Approximate values from a learned model for possibly hypothetical materials (not calculations).

ML-r2SCAN+rVV10 run on NbLaRa2O6 (space group R-3m) finished: formation energy per atom = -3.3 eV atom⁻¹
ML-DFT (r2SCAN) run on K8HfNb7O24 (space group R3m) finished: formation energy per atom = -2.8 eV atom⁻¹
ML-r2SCAN+rVV10 run on FeSbSe (space group P2_1/c) finished: formation energy per atom = -0.2 eV atom⁻¹
ML-DFT (r2SCAN) run on Mg2Tc8O15 (space group C2/c) finished: formation energy per atom = -1.7 eV atom⁻¹
ML-DFT (r2SCAN) run on Ce2LaLiN4 (space group Cmcm) finished: formation energy per atom = -1.5 eV atom⁻¹
ML-DFT (r2SCAN) run on Ir5RhTa2 (space group Pbam) finished: formation energy per atom = -0.7 eV atom⁻¹
ML-r2SCAN+U run on Mo3Cu2Mn3Ti2O16 (space group Cm) finished: formation energy per atom = -2.1 eV atom⁻¹
ML-r2SCAN+U run on Cu4PtO5 (space group C2/m) finished: formation energy per atom = -0.7 eV atom⁻¹